Surrogate-model predictions

crystal, functional, remark, work of separation [J/m2]
CaTi₂O₄(010) on a Ta₂C(10-10) substrate, ML-estimated r²SCAN+rVV10, -, 4.1
GaPO₄(0001) on a SnSe(100) (Pnma) substrate, ML-estimated r²SCAN+rVV10, -, 1
I-4 Cu2ZnSnS4(001) on P4/nmm SrTiN2(001), ML-estimated r²SCAN+rVV10, -, 1.4
Pm-3m HoHg(110) on Pca21 ZrO2(110), ML-estimated r²SCAN+rVV10, this method failed a lab check: work of separation, 2.6
ZrN(100) on a Bi₁₂GeO₂₀(100) substrate, ML-estimated r²SCAN+rVV10, this method failed a lab check: work of separation, 2.1
Sb₂Te(0001) on a Sr₂ZnN₂(001) substrate, ML-estimated r²SCAN+rVV10, this method failed a lab check: work of separation, 0.5
In(110) on a LaPb₃(110) substrate, ML-estimated r²SCAN+rVV10, -, 1.2
CrB(111) on a Li₃As(10-10) substrate, ML-estimated r²SCAN+rVV10, this method failed a lab check: work of separation, 1.3
MoC(10-10) on an Ag₂SO₄(111) substrate, ML-estimated r²SCAN+rVV10, this method failed a lab check: work of separation, 1.3
R-3c Ga2O3(01-12) on P21/m HfSe3(001), ML-estimated r²SCAN+rVV10, -, 0.4
hexagonal Co(10-10) on a hexagonal Si₃N₄(10-10) substrate, ML-estimated r²SCAN+rVV10, this method failed a lab check: work of separation, 2.8
MgWO₄(110) on a ScBO₃(10-14) substrate, ML-estimated r²SCAN+rVV10, -, 1.8